Calculated results with some random noise added

* BeO (space group P63mc), H migration by the interstitial mechanism, wurtzite, charge -1: approximate r2SCAN meta-GGA (0 0 1) in-plane migration barrier 1.01 eV